Estimated by a model fitted to DFT

| Formula | Functional | Remark | W_sep [J/m²] |
|---|---|---|---|
| tetragonal TiAlN2 (110) [rock salt (100)] on an orthorhombic BaMgF4 (010) substrate | ML-predicted r2SCAN+rVV10 | this method failed a lab check: work of separation | 0.61 |